tetragonal lithium tantalum oxide (LiTaO3) (space group P4/mbm), (211) face / ML-r2SCAN / VBM depth below vacuum 7.20 eV
tetragonal lithium zinc indium sulfide (LiZn2InS4) (space group I-42m), (102) face / ML-r2SCAN / VBM depth below vacuum 6.22 eV
trigonal magnesium gallium selenide (Mg2Ga2Se5) (space group P-3m1), (0001) face / ML-r2SCAN / VBM depth below vacuum 5.32 eV
(21-31) hexagonal Cs2TiGe3O9 surface (space group P63/m) / ML-r2SCAN+U / VBM depth below vacuum 5.97 eV
(11-3) monoclinic Ca3SO6 surface (space group P21/c) / ML-r2SCAN / VBM depth below vacuum 5.56 eV
hexagonal manganese telluride (MnTe) (space group P63/mmc), (21-30) face / ML-r2SCAN+rVV10 / VBM depth below vacuum 4.95 eV
(01-2) triclinic Rb2Te3O7 surface (space group P-1) / ML-r2SCAN / VBM depth below vacuum 5.46 eV
orthorhombic indium gallium arsenide (InGaAs2) (space group Pmn21), (010) face / ML-r2SCAN / VBM depth below vacuum 4.99 eV
rhombohedral magnesium manganese oxide (MgMnO2) (space group R-3m), (11-26) face / ML-r2SCAN / VBM depth below vacuum 3.58 eV
triclinic lanthanum tantalum molybdenum oxide (La7Ta3Mo4O30) (space group P-1), (110) face / ML-r2SCAN / VBM depth below vacuum 6.76 eV
monoclinic barium sodium mercury phosphide (Ba9Na4Hg3P10) (space group P2), (100) face / ML-r2SCAN / VBM depth below vacuum 2.55 eV
triclinic cobalt strontium fluoride (CoSrF) (space group P-1), (001) face / ML-r2SCAN / VBM depth below vacuum 2.36 eV
CsBH4 (space group P42/nmc), (101) surface / ML-r2SCAN / VBM depth below vacuum 6.47 eV
Cs5PdBiAs2 (space group P21/m), (100) surface / ML-r2SCAN / VBM depth below vacuum 1.72 eV
(010) monoclinic BeLaAlTiO6 surface (space group Pc) / ML-r2SCAN / VBM depth below vacuum 6.51 eV
orthorhombic manganese chloride (MnCl2) (space group Pbcn), (110) face / ML-r2SCAN / VBM depth below vacuum 6.80 eV
Rh2Sc5SbO12 (space group P-1), (10-2) surface / ML-r2SCAN+U / VBM depth below vacuum 4.89 eV
Rb2KZn2F7 (space group I4/mmm), (001) surface / ML-r2SCAN / VBM depth below vacuum 5.35 eV
(100) orthorhombic Al8O7Cl8 surface (space group Pmm2) / ML-r2SCAN / VBM depth below vacuum 5.93 eV
(0001) trigonal FeP2S4 surface (space group P-3m1) / ML-r2SCAN+rVV10 / VBM depth below vacuum 5.20 eV
tetragonal cesium thallium manganese chloride (CsTlMnCl4) (space group P4/nmm), (001) face / ML-r2SCAN+U+rVV10 / VBM depth below vacuum 5.50 eV
(010) orthorhombic DyIn3Si3C6 surface (space group Pbca) / ML-r2SCAN+rVV10 (remark: 4f levels left out) / VBM depth below vacuum 4.23 eV
orthorhombic calcium indium sulfide (CaIn2S4) (space group Pnma), (100) face / ML-r2SCAN+rVV10 / VBM depth below vacuum 5.84 eV
RbGd(SO4)2 (space group P2/c), (101) surface / ML-r2SCAN / VBM depth below vacuum 7.03 eV